README: all listed values are machine-learned estimates of what the stated method would give and should not be cited as calculations or measurements. Some random noise has been added.

We consider Cu₃Au (111) on Ni₂Si (101) with 1/4 ML of B between them (remark: this method has passed no lab check, and failed one on pairs that react), for which the ML-estimated r2SCAN+rVV10 work of separation (relaxed separated slabs minus the joined interface, per unit area, with the impurity on its preferred side) is about 3.2 J/m^2.
Evaluating the relaxed film-substrate work of separation for a film of Pb (001) on WO₂ (111) with Mg impurities at 7.3e14 cm⁻² at the interface (remark: not checked against measurements) with ML-estimated r2SCAN gives 1.0 J/m^2.
The ML-estimated r2SCAN result for the interfacial segregation energy of substitutional B at the Si (110) face beneath a layer of YIn₃ (remark: an idealized interface) is about -0.61 eV.
The ML-estimated r2SCAN segregation energy per atom (most stable interface position minus a position inside the semiconductor) for an interstitial F atom placed at the PtAl₂-on-Si (110) interface (remark: an idealized interface) is -1.45 eV.
If ML-estimated r2SCAN is used for the Y₃Ge₅/Si (111) interface with Te substituting for Si (remark: an idealized interface), the resulting best-site segregation energy is about -1.2 eV.
Within the ML-estimated HSE06 approximation, the total binding energy for a complex of one vacancy and one Al and two Ga on adjoining lattice sites in diamond-cubic Ge (Fd-3m) (remark: all defects neutral) takes the value 1.6 eV.
System: an extra Ru atom between lattice sites at the interface that Si (111) forms with Rh₂Sn (remark: an idealized interface); functional: ML-estimated r2SCAN; energy of segregation (dopant at the optimal interface site minus dopant in the semiconductor): -2.65 eV.
Checked the ML-estimated r2SCAN segregation energy per atom (most stable interface position minus a position inside the semiconductor) for an extra Nb atom between lattice sites at the Si (100) face beneath a layer of W (remark: an idealized interface) and got -1.8 eV.
We report the ML-estimated HSE06 binding energy (positive if they attract) (between neutral defects) for substitutional Cd on the Si site neighboring Co in an interstitial position in zinc-blende Si0.5Ge0.5 (an ordered alloy) as 1.7 eV.
With exchange and correlation described by ML-estimated HSE06, the pairing energy (neutral pair from neutral constituents, isolated defects minus complex) for a S_As-Hf_i pair in zincblende gallium monoarsenide is 0.5 eV.
The ML-estimated r2SCAN number for the segregation energy (negative when the best interface site is more stable than a site inside the semiconductor) of Ga at a site normally held by Si at the Pt₃Si/SiGe (100) interface (remark: an idealized interface) is about -0.6 eV.
Based on ML-estimated HSE06, the binding energy (positive if bound) for neutral pair from neutral constituents for interstitial Ti complexed with a substitutional Cr impurity at the Sc site in cubic Sc₂O₃ is estimated at about 2.22 eV.
Question: For an O–Pd defect pair (Oᵢ–Pd_Ge) in zinc-blende SiGe (ordered arrangement of the alloy atoms), what is the association energy (positive if bound) for neutral defects in ML-estimated HSE06? Answer: 0.4 eV.
We consider N on the Ge site paired with P on the Ge site in zinc blende Si0.5Ge0.5 (ordered mixed crystal), for which the ML-estimated HSE06 E_bind (energy released on pairing) for neutral defects is 0.96 eV.
ML-estimated r2SCAN+rVV10 | the Pd (111)/NbN (001) interface with H at an areal density of 4.1 nm^-2 (remark: this method has passed no lab check, and failed one on pairs that react) | relaxed film-substrate work of separation | about 2.37 J/m^2
